Machine-learning estimates, not calculations

Crystal; Symmetry; Case; Functional; Remark; Result
rutile GeO2; P42/mnm; Zn–N complex (Zn_Ge–N_i); ML-predicted DFT-HSE06; -; complex binding energy (Zn_Ge[-] + N_i[+] -> (Zn_Ge-N_i)[0], energy cost of separating the pair) 2.35 eV
monoclinic InGaZnO4; P2/m; Al–Cr complex (Al_Ga–Cr_i), ordered alloy; ML-estimated DFT-HSE06; -; complex binding energy (Al_Ga[0] + Cr_i[0] -> (Al_Ga-Cr_i)[0], energy cost of separating the pair) 0.08 eV
h-BN; P63/mmc; F–Nb complex (FN–NbB); ML-predicted DFT-HSE06; shallow levels aren't counted; (3+/2+) charge transition level above the VBM 0.62 eV
monoclinic Ga2O3; -; Ca–vacancy complex (CaGa–VO); surrogate DFT-HSE06; -; complex binding energy (Ca_Ga[-] + Vac_O[2+] -> (Ca_Ga-Vac_O)[+], energy cost of separating the pair) 1.34 eV
GaN; -; Cu–Si complex (CuGa–SiGa); ML-predicted DFT-HSE06; -; complex binding energy (Cu_Ga[-] + Si_Ga[+] -> (Cu_Ga-Si_Ga)[0], energy cost of separating the pair) 0.63 eV
polar orthorhombic HfO2; Pca21; Hf-vacancy-assisted migration of Hf-site Mn, q = -4; surrogate DFT-r2SCAN; -; migration barrier 2.71 eV
molybdenite (MoS2); P63/mmc; Re–F complex (Re_Mo–F_i); surrogate DFT-HSE06; -; complex binding energy (Re_Mo[+] + F_i[-] -> (Re_Mo-F_i)[0], energy cost of separating the pair) 0.35 eV
hexagonal La2O3; P-3m1; Al–Be complex (AlLa–BeLa); estimated DFT-HSE06; -; complex binding energy (Al_La[-] + Be_La[2-] -> (Al_La-Be_La)[3-], energy cost of separating the pair) 0.23 eV
monoclinic ordered Hf0.5Zr0.5O2; Pc; vacancy–Fe complex (Vac_Hf–Fe_i), ordered alloy; ML-DFT-HSE06; shallow levels aren't counted; (-/2-) charge transition level above the VBM 2.98 eV
quartz (SiO2); P3221; vacancy–C complex (Vac_O–C_i); ML-estimated DFT-HSE06; shallow levels aren't counted; (2+/+) charge transition level above the VBM 2.38 eV
ZnO; -; Fe_i diffusion, q = +1; ML-estimated DFT-HSE06; -; migration barrier 0.46 eV
GaAs; -; Re–Si complex (ReGa–SiAs); ML-estimated DFT-HSE06; -; complex binding energy (neutral pair from neutral constituents, energy cost of separating the pair) 1.21 eV
cubic C; Fd-3m; Mg–Pd complex (MgC–PdC); surrogate DFT-HSE06; shallow levels aren't counted; (0/-) charge transition level above the VBM 3.42 eV
β-Si3N4; -; Be–Be complex (Be_Si–Be_i); estimated DFT-HSE06; -; complex binding energy (Be_Si[2-] + Be_i[0] -> (Be_Si-Be_i)[2-], energy cost of separating the pair) 0.67 eV
ZnSe; -; Zn-vacancy-assisted migration of Zn-site Sc, q = -1; surrogate DFT-r2SCAN; -; migration barrier 1.46 eV
α-Al2O3; R-3c; Be on Al's site next to Li on Al's site; ML-predicted DFT-HSE06; -; complex binding energy (Be_Al[+] + Li_Al[0] -> (Be_Al-Li_Al)[+], energy cost of separating the pair) 0.98 eV